A single aluminum impurity atom in hexagonal Y [P63/mmc] was studied in ML-r²SCAN, where its dissolution energy from the elemental solute equals -0.71 eV.